Neural-network predictions for materials that may not exist.

## tetragonal As₂Ca₄Se (space group No. 139), (103) surface, from the bulk band edges
ML-HSE06 results
ionization potential: 2.7 eV

## monoclinic Ca₂MgN₆Na₄Si₂ (space group No. 12), (201̄) surface, from the bulk band edges
ML-HSE06 results
ionization potential: 3.0 eV

## CsCu2Bi3Te6 (space group C2/m), (010) surface, from the bulk band edges
ML-r2SCAN+rVV10 results
ionization potential: 4.5 eV

## tetragonal rubidium copper oxide (RbCuO) (space group No. 139), (100) surface, from the bulk band edges
ML-r2SCAN+U results
ionization potential: 3.0 eV

## orthorhombic As₂BaO₆ (space group No. 55), (100) surface, from the bulk band edges
ML-r2SCAN results
ionization potential: 6.9 eV

## monoclinic O₅SiSnTi (space group No. 15), (100) surface, from the bulk band edges
ML-r2SCAN results
ionization potential: 5.7 eV

## orthorhombic AsBBaS₄ (space group No. 62), (001) surface, from the bulk band edges
ML-HSE06 results
ionization potential: 5.9 eV

## cubic lead monosulfide (space group No. 225), (210) surface, from the bulk band edges
ML-r2SCAN results
ionization potential: 4.4 eV

## La3CuO2Se3 (space group Pnma), (210) surface, from the bulk band edges
ML-r2SCAN results
ionization potential: 4.2 eV

## HgCd4Te5 (space group I-4), (100) surface, from the bulk band edges
ML-r2SCAN results
ionization potential: 5.4 eV

## monoclinic scandium(III) molybdate (space group No. 6), (100) surface, from the bulk band edges
ML-HSE06 results
ionization potential: 9.6 eV

## rhombohedral B₂K₃NS₃Si (space group No. 167), (011̄2) surface, from the bulk band edges
ML-r2SCAN results
ionization potential: 3.5 eV

## tetragonal calcium lanthanum tantalum nitride (CaLa₂Ta₂N₆) (space group No. 139), (001) surface, from the bulk band edges
ML-HSE06 results
ionization potential: 2.9 eV

## cubic strontium neodymium niobium oxide (Sr₂NdNbO₆) (space group No. 225), (111) surface, from the bulk band edges
ML-HSE06 results
remark: 4f levels left out
ionization potential: 3.8 eV

## orthorhombic sodium metagermanate (space group No. 36), (100) surface, from the bulk band edges
ML-r2SCAN results
ionization potential: 5.0 eV

## rhombohedral cadmium phosphorus triselenide (space group No. 148), (0001) surface, from the bulk band edges
ML-r2SCAN+rVV10 results
ionization potential: 5.9 eV

## monoclinic bismuth titanium oxide (Bi₄TiO₈) (space group No. 12), (711̄) surface, from the bulk band edges
ML-r2SCAN results
ionization potential: 5.3 eV

## triclinic bismuth copper cobalt oxide (Bi₂CuCoO₆) (space group No. 2), (110) surface, from the bulk band edges
ML-HSE06 results
ionization potential: 5.9 eV

## rhombohedral iron triiodide (space group No. 148), (0001) surface, from the bulk band edges
ML-r2SCAN+U+rVV10 results
ionization potential: 6.2 eV

## orthorhombic magnesium aluminum selenide (MgAl₂Se₄) (space group No. 62), (101) surface, from the bulk band edges
ML-r2SCAN+rVV10 results
ionization potential: 6.9 eV

## trigonal InO₆SeY (space group No. 163), (21̄1̄6) surface, from the bulk band edges
ML-r2SCAN+U results
ionization potential: 7.5 eV

## monoclinic potassium thallium oxide (KTlO₂) (space group No. 15), (010) surface, from the bulk band edges
ML-HSE06 results
ionization potential: 5.1 eV

## trigonal rubidium indium molybdate (space group No. 164), (0001) surface, from the bulk band edges
ML-r2SCAN results
ionization potential: 6.7 eV

## Yb2Mn2GaO8 (space group C2/m), (110) surface, from the bulk band edges
ML-HSE06 results
ionization potential: 6.2 eV